Surrogate-model predictions

* Fm-3m Al(111) on Imm2 Cu2SnTe3(121): surrogate r2SCAN+rVV10 interfacial work of separation 0.88 J/m²
* Heusler Co$_{2}$FeSi(111)/tetragonal AgAuF$_{4}$(112) stack: surrogate r2SCAN+rVV10 (remark: this method failed a lab check: work of separation) interfacial work of separation 2.95 J/m²
* tetragonal Nb$_{5}$Te$_{4}$(100)/orthorhombic Sc$_{2}$Te$_{3}$(001) stack: surrogate r2SCAN+rVV10 (remark: this method failed a lab check: work of separation) interfacial work of separation 0.26 J/m²
* cubic MgPd(100)/monoclinic HfZrO$_{4}$(001) [ferroelectric hafnia (100)] stack: surrogate r2SCAN+rVV10 (remark: this method failed a lab check: work of separation) interfacial work of separation 1.54 J/m²
* tetragonal AgInSe$_{2}$(101)/orthorhombic Ca$_{3}$GeO(121) stack: surrogate r2SCAN+rVV10 interfacial work of separation 1.42 J/m²
* rhombohedral B(11$\bar{2}$0)/orthorhombic ScAlN$_{2}$(110) [wurtzite (10-10)] stack: surrogate r2SCAN+rVV10 interfacial work of separation 4 J/m²
* R-3m PtCoO2(0001) on Pm-3m NbO(100): surrogate r2SCAN+rVV10 interfacial work of separation 6.25 J/m²
* fcc Au(110)/orthorhombic LaYO$_{3}$(001) stack: surrogate r2SCAN+rVV10 (remark: this method failed a lab check: work of separation) interfacial work of separation 1.3 J/m²
* monoclinic Ni$_{3}$Sn$_{4}$(20$\bar{1}$)/tetragonal BiOBr(001) stack: surrogate r2SCAN+rVV10 (remark: this method failed a lab check: work of separation) interfacial work of separation 0.37 J/m²
* Mg(0001) on TiO2(001) (brookite structure): surrogate r2SCAN+rVV10 (remark: this method failed a lab check: a work of adhesion's change between two substrates) interfacial work of separation 1.39 J/m²
* cubic BaSnO$_{3}$(100)/rhombohedral RbSmS$_{2}$(0001) stack: surrogate r2SCAN+rVV10 interfacial work of separation 0.52 J/m²
* cubic LaMg$_{2}$(111)/rhombohedral Ti$_{8}$C$_{5}$(0001) stack: surrogate r2SCAN+rVV10 interfacial work of separation 3.29 J/m²
* Pm-3n Nb3Au(100) on P-31m BaSb2O6(10-12): surrogate r2SCAN+rVV10 (remark: this method failed a lab check: work of separation) interfacial work of separation 3.25 J/m²
* hexagonal Hf(10$\bar{1}$0)/tetragonal MgH$_{2}$(110) stack: surrogate r2SCAN+rVV10 (remark: this method failed a lab check: work of separation) interfacial work of separation 2.42 J/m²
* Im-3m W(100) on I4/mcm Ta2Si(211): surrogate r2SCAN+rVV10 interfacial work of separation 5.19 J/m²
* antifluorite Ir$_{2}$P(110)/kagome CoSn(10$\bar{1}$0) stack: surrogate r2SCAN+rVV10 interfacial work of separation 3.3 J/m²
* Pm-3m LaPd3(111) on 6H SiC(0001)B: surrogate r2SCAN+rVV10 (remark: this method failed a lab check: work of separation) interfacial work of separation 3.96 J/m²
* hexagonal YB$_{2}$(10$\bar{1}$1)/hexagonal MoTe$_{2}$(0001) stack: surrogate r2SCAN+rVV10 (remark: this method failed a lab check: work of separation) interfacial work of separation 0.83 J/m²
* NiSi(111) (MnP structure) covered by Ta(110): surrogate r2SCAN+rVV10 (remark: this method has passed no lab check, and failed one on pairs that react) interfacial work of separation 4.45 J/m²
* cubic ZrB$_{12}$(100)/monoclinic CoGe(100) stack: surrogate r2SCAN+rVV10 interfacial work of separation 3.16 J/m²
* P63/mcm Zr5Al3C(10-10) on F-43m BeTe(110): surrogate r2SCAN+rVV10 (remark: this method failed a lab check: work of separation) interfacial work of separation 1.28 J/m²
* P4/mmm TaRu(110) on F-43m CdTe(110): surrogate r2SCAN+rVV10 (remark: this method failed a lab check: work of separation) interfacial work of separation 1.79 J/m²
* tetragonal MoO$_{2}$(101)/B2 VTc(111) stack: surrogate r2SCAN+rVV10 interfacial work of separation 3.78 J/m²
* Fm-3m LaSe(100) on P3121 Te(10-10): surrogate r2SCAN+rVV10 (remark: this method failed a lab check: work of separation) interfacial work of separation 1.33 J/m²
* P4/mmm BaNb4O6(100) on Fm-3m Pt(100): surrogate r2SCAN+rVV10 interfacial work of separation 4.18 J/m²
* antifluorite K$_{2}$Te(111)/rhombohedral CaCO$_{3}$(10$\bar{1}$1) stack: surrogate r2SCAN+rVV10 interfacial work of separation 0.54 J/m²
* hcp Er(0001)/hexagonal Re(0001) stack: surrogate r2SCAN+rVV10 interfacial work of separation 3.99 J/m²
* rhombohedral SrCN$_{2}$(01$\bar{1}$2)/monoclinic LaTaO$_{4}$(001) stack: surrogate r2SCAN+rVV10 interfacial work of separation 1.42 J/m²
* orthorhombic Pd$_{7}$Se$_{4}$(010)/monoclinic Ta$_{2}$O$_{5}$(100) stack: surrogate r2SCAN+rVV10 (remark: this method failed a lab check: work of separation) interfacial work of separation 0.73 J/m²
* F-43m BP(111)A on R-3m Ca2Pt3O8(0001): surrogate r2SCAN+rVV10 interfacial work of separation 2.9 J/m²
* orthorhombic Ag$_{3}$Sn(001)/β-WP$_{2}$(010) stack: surrogate r2SCAN+rVV10 interfacial work of separation 1.21 J/m²
* tetragonal Zr$_{3}$Te(110)/monoclinic Pd$_{7}$Se$_{2}$(001) stack: surrogate r2SCAN+rVV10 interfacial work of separation 4.68 J/m²